Estimated by a model fitted to DFT

We ran surrogate r2SCAN on the interstitial In atom in the +3 charge state in SiC (space group F-43m) (3C) and found that its migration barrier is 3.37 eV.
We ran ML-HSE06 on interstitial Mn next to interstitial vanadium (V, which isn't a vacancy) in C (space group Fd-3m) and found that its E_bind for Mn_i•• + vanadium_i•• ⇌ (Mn_i-vanadium_i)•••• (positive = bound) is -1.58 eV.